Estimated by a model fitted to DFT

MnBi(10-10)/LaSe(100)
functional: surrogate r2SCAN+rVV10
work of separation: 0.99 J/m²